Predictions of a model fitted to DFT for materials that may not exist (not calculations).

With ML-r2SCAN, we obtain for the (110) facet of cubic Ra2GdTaO6 (radium gadolinium tantalum oxide) (space group Fm-3m, cubic) a surface energy σ of 1.26 J/m².
With ML-r²SCAN+rVV10, we obtain for triclinic As11 Br12 Rh1 Se12 (100) (space group P1, triclinic) a surface energy σ of 0.19 J/m².